Estimates for ideal, clean interfaces

At the ML-estimated r²SCAN+rVV10 level, PdCoO2(0001) (R-3m) on Ni2Ge(100) (Pnma) shows a W_sep of 4.12 J m-2.
At the ML-estimated r²SCAN+rVV10 level, RbTbSe2(0001) (R-3m) on KLaS2(0001) (R-3m) shows a W_sep of 1.19 J m-2.
According to ML-estimated r²SCAN+rVV10, NbFeSb(110) (F-43m) on LaInO3(100) (Pnma) has a W_sep of 2.21 J m-2.
According to ML-estimated r²SCAN+rVV10, Ba(110) on V2C(111) (ζ-Fe2N structure) (remark: this method has passed no lab check, and failed one on pairs that react) has a W_sep of 1.85 J m-2.
At the ML-estimated r²SCAN+rVV10 level, HfSiS(001) (P4/nmm) on VH2(110) (Fm-3m) shows a W_sep of 1.14 J m-2.
According to ML-estimated r²SCAN+rVV10, Cmcm ZrTe5(010) on Immm Sr2PdO3(001) (remark: this method failed a lab check: work of separation) has a W_sep of 0.37 J m-2.
According to ML-estimated r²SCAN+rVV10, Er(0001) (P63/mmc) on Hf2N2S(0001) (P-3m1) (remark: this method failed a lab check: work of separation) has a W_sep of 3.4 J m-2.
At the ML-estimated r²SCAN+rVV10 level, Cr(110) on top of B-terminated TiB2(0001) (remark: this method has passed no lab check, and failed one on pairs that react) shows a W_sep of 5.52 J m-2.
According to ML-estimated r²SCAN+rVV10, CdZnTe2(100) (P-4m2) [zincblende (110)] on ScAuSn(100) (F-43m) has a W_sep of 0.93 J m-2.
According to ML-estimated r²SCAN+rVV10, TiW(110) (Fd-3m) [bcc (110)] on NaCl(110) (Fm-3m) (remark: this method failed a lab check: work of separation) has a W_sep of 0.64 J m-2.
At the ML-estimated r²SCAN+rVV10 level, LaZn(110) (Pm-3m) on BiVO4(010) (C2/c) (remark: this method failed a lab check: work of separation) shows a W_sep of 2.14 J m-2.
At the ML-estimated r²SCAN+rVV10 level, Zr(0001) (P63/mmc) on Zr5Al3C(0001) (P63/mcm) shows a W_sep of 3.85 J m-2.
According to ML-estimated r²SCAN+rVV10, Pnma SrNbO3(100) on Fm-3m LiF(100) (remark: this method failed a lab check: work of separation) has a W_sep of 0.57 J m-2.
At the ML-estimated r²SCAN+rVV10 level, Cr3Si(100) (Pm-3n) on TaB(010) (Cmcm) shows a W_sep of 5.92 J m-2.
At the ML-estimated r²SCAN+rVV10 level, P6/mmm YCo5(10-10) on Fm-3m Ag(111) shows a W_sep of 2.56 J m-2.
According to ML-estimated r²SCAN+rVV10, YSi2(10-10) (P6/mmm) on Ta3Al2C(110) (P4132) has a W_sep of 3.33 J m-2.
At the ML-estimated r²SCAN+rVV10 level, AlPO4(0001) (P3121) on KPrO2(0001) (R-3m) shows a W_sep of 1.19 J m-2.
According to ML-estimated r²SCAN+rVV10, Gd2BiO2(101) (I4/mmm) on In(110) (I4/mmm) has a W_sep of 0.86 J m-2.
At the ML-estimated r²SCAN+rVV10 level, Cmcm NbB(001) on I4/mcm Hf2Ge(101) shows a W_sep of 4.12 J m-2.
At the ML-estimated r²SCAN+rVV10 level, P42/mnm MoO2(001) on P4/mbm Nb3Si2(100) shows a W_sep of 3.51 J m-2.
According to ML-estimated r²SCAN+rVV10, Ta2GaC(0001) (P63/mmc) on K2Se(111) (Fm-3m) (remark: this method failed a lab check: work of separation) has a W_sep of 0.51 J m-2.
At the ML-estimated r²SCAN+rVV10 level, Pm(0001) (P63/mmc) on NbB(111) (Cmcm) shows a W_sep of 3.18 J m-2.
According to ML-estimated r²SCAN+rVV10, Im-3m Na(100) on P6322 Ni3N(10-11) has a W_sep of 1.65 J m-2.
At the ML-estimated r²SCAN+rVV10 level, CaAg(001) (Cmcm) on PrPt2(110) (Fd-3m) shows a W_sep of 2.31 J m-2.
According to ML-estimated r²SCAN+rVV10, Ti5Te4(100) (I4/m) on Cs2TeBr6(111) (Fm-3m) (remark: this method failed a lab check: work of separation) has a W_sep of 0.33 J m-2.
At the ML-estimated r²SCAN+rVV10 level, Pr2O2Te(101) (I4/mmm) on SnSe(100) (Pnma) shows a W_sep of 0.57 J m-2.
According to ML-estimated r²SCAN+rVV10, NiSb(10-11) (P63/mmc) on Rh(111) (Fm-3m) has a W_sep of 3.08 J m-2.
At the ML-estimated r²SCAN+rVV10 level, Mo5Si3(110) (I4/mcm) on InGaAs2(100) (P-4m2) [zincblende (110)] (remark: this method failed a lab check: work of separation) shows a W_sep of 2.4 J m-2.
According to ML-estimated r²SCAN+rVV10, Cu(111) on top of Li3PO4(010) (remark: this method failed a lab check: a work of adhesion's change between two substrates) has a W_sep of 0.64 J m-2.
At the ML-estimated r²SCAN+rVV10 level, Pm-3m YAg(110) on Cmcm CaPtO3(110) (remark: this method failed a lab check: work of separation) shows a W_sep of 5.06 J m-2.
At the ML-estimated r²SCAN+rVV10 level, Bi2Te2Se(0001) (R-3m) on CaZn2As2(10-11) (P-3m1) shows a W_sep of 0.42 J m-2.
According to ML-estimated r²SCAN+rVV10, Fm-3m Cu(111) on Fd-3m YNi2(110) has a W_sep of 3.4 J m-2.